Estimated by a model fitted to DFT

* tetragonal Nb₄O₅ (100) deposited on hexagonal C (0001): surrogate r²SCAN+rVV10 work of separation 0.64 J/m²
* monoclinic TaON (100) deposited on tetragonal Ba₂OTe (001): surrogate r²SCAN+rVV10 work of separation 0.77 J/m²
* cubic YSb (100) deposited on cubic KMgF₃ (100): surrogate r²SCAN+rVV10 (remark: this method failed a lab check: work of separation) work of separation 0.48 J/m²
* half-Heusler VFeSb (110) deposited on orthorhombic Sr₃As₄ (110): surrogate r²SCAN+rVV10 work of separation 1.99 J/m²
* hexagonal perovskite Ba₅Ta₄O₁₅ (0001) deposited on cubic BeS (111)B: surrogate r²SCAN+rVV10 work of separation 1.17 J/m²
* Pb (001)/ZrSi (111) (FeB structure) interface: surrogate r²SCAN+rVV10 (remark: this method has passed no lab check, and failed one on pairs that react) work of separation 1.38 J/m²
* tetragonal TaO₂ (100) deposited on orthorhombic NiSi (111): surrogate r²SCAN+rVV10 work of separation 1.57 J/m²
* P4/mbm Mo3B2(110) on Fm-3m ZrN(100): surrogate r²SCAN+rVV10 work of separation 3.14 J/m²
* fcc Pt (111) deposited on tetragonal TiAl₃ (101): surrogate r²SCAN+rVV10 work of separation 5.07 J/m²
* P63/mmc PtSn(10-11) on P42/mnm MgF2(110): surrogate r²SCAN+rVV10 (remark: this method failed a lab check: work of separation) work of separation 0.66 J/m²
* tetragonal Ta₅Ge₃ (110) deposited on fcc Ag (111): surrogate r²SCAN+rVV10 work of separation 2.68 J/m²
* monoclinic ZnV₂O₆ (001) deposited on tetragonal Bi₂O₂Se (103): surrogate r²SCAN+rVV10 work of separation 0.66 J/m²